{"formula": "cubic ScRh3(100) deposited on cubic ThTe(111), coincidence cell 3", "xc": "ML-r²SCAN+rVV10", "work function of ScRh3 minus that of ThTe [eV]": 1.93}
{"formula": "cubic Ta(110) deposited on rhombohedral Ni3Se2(10-11)", "xc": "ML-r²SCAN+rVV10", "work function of Ta minus that of Ni3Se2 [eV]": 0.33}
{"formula": "cubic Li(100) deposited on cubic Au(111)", "xc": "ML-r²SCAN+rVV10", "work function of Li minus that of Au [eV]": -2.23}
{"formula": "cubic V3Sb(110) deposited on cubic Nb3Pt(100)", "xc": "ML-r²SCAN+rVV10", "work function of V3Sb minus that of Nb3Pt [eV]": -0.53}
{"formula": "cubic Na(100) deposited on AlRu(110) (Pm-3m)", "xc": "ML-r²SCAN+rVV10", "work function of Na minus that of AlRu [eV]": -2.15}
{"formula": "hexagonal Ta4AlC3(0001) deposited on tetragonal Ta5Si3(110)", "xc": "ML-r²SCAN+rVV10", "work function of Ta4AlC3 minus that of Ta5Si3 [eV]": 0.61}
{"formula": "Fm-3m Ag(100) on Cmcm TaB(010)", "xc": "ML-r²SCAN+rVV10", "work function of Ag minus that of TaB [eV]": -0.12}
{"formula": "tetragonal Pt3Ge(101) deposited on hexagonal CoSn(0001)", "xc": "ML-r²SCAN+rVV10", "work function of Pt3Ge minus that of CoSn [eV]": 0.69}
{"formula": "cubic YP(100) deposited on hexagonal Os(0001)", "xc": "ML-r²SCAN+rVV10", "work function of YP minus that of Os [eV]": -1.43}
{"formula": "cubic HfIr3(100) deposited on tetragonal Ti5Si4(001)", "xc": "ML-r²SCAN+rVV10", "work function of HfIr3 minus that of Ti5Si4 [eV]": 1.18}
{"formula": "Fm-3m LaSe(100) on Pm-3m YAg(100)", "xc": "ML-r²SCAN+rVV10", "work function of LaSe minus that of YAg [eV]": -1.23}
{"formula": "cubic Au(111) deposited on hexagonal Ti2AlC(0001)", "xc": "ML-r²SCAN+rVV10", "work function of Au minus that of Ti2AlC [eV]": 0.42}
{"formula": "orthorhombic CuTe(001) deposited on hexagonal Cr2AlC(10-10)", "xc": "ML-r²SCAN+rVV10", "work function of CuTe minus that of Cr2AlC [eV]": 0.22}
{"formula": "hexagonal V2AlC(0001) deposited on monoclinic Co2Al9(101)", "xc": "ML-r²SCAN+rVV10", "work function of V2AlC minus that of Co2Al9 [eV]": 0.60}
{"formula": "P63/m Nb3Se4(10-10) on C2/m CuAl(001)", "xc": "ML-r²SCAN+rVV10", "work function of Nb3Se4 minus that of CuAl [eV]": -0.71}
{"formula": "cubic RhSi(110) deposited on tetragonal MoB(001)", "xc": "ML-r²SCAN+rVV10", "work function of RhSi minus that of MoB [eV]": 0.48}